ML estimates for materials that may not exist

At the ML-r²SCAN level, Ag6ZnIn2 (P42/mnm) shows a DOS at the Fermi level of 0.26 per eV per atom.
According to ML-r²SCAN, Ti2Ta3Zn4 (C2/m) has an interband contribution to ε2 at 5 eV of 9.
At the ML-r2SCAN+rVV10 level, Be₄Cd₅HgTe₁₀ (Cm) shows a cV(298 K) of 0.22 J/g·K.
According to ML-r²SCAN, CoAu (C2/m) has a magnetic moment per atom of 0.92 μB/atom.
According to ML-r²SCAN, TiSn₃ (Cmcm) has a ρλ product along the best axis of 21 ×10⁻¹⁶ Ω m².
At the ML-r2SCAN shifted to the HSE06 gap level, La₃CrO₆ (R3̄) shows a real part of the refractive index at 589 nm with the electric field perpendicular to c of 2.0.
At the ML-r2SCAN+rVV10 shifted to the HSE06 gap level, TlLa₂NpBr₆ (R3) shows a refractive index at 589 nm of 2.1.
At the ML-r2SCAN+U+rVV10 shifted to the HSE06 gap level, V₄AsP₃Pb₄Cl₂₄ (Cm) shows an estimated blueshift of the absorption onset from the bandgap of 0.11 eV.
At the ML-r²SCAN level, Pd₃VMn (C2/m) shows a ρλ product along the best axis of 16 ×10⁻¹⁶ Ω m².
According to ML-r2SCAN+rVV10, Se₃H₆P₂ (Pnma) has a valence-band separation Ev1 − Ev2 of 0.00 eV.
At the ML-r²SCAN level, La₂FeCuAs (P2₁3) shows a percentage of solar radiation absorbed by an opaque slab of 48 %.
At the ML-r²SCAN level, ReAl₂ (Immm) shows a largest spin magnetic moment in an atom-centered sphere of 0.4 μ_B.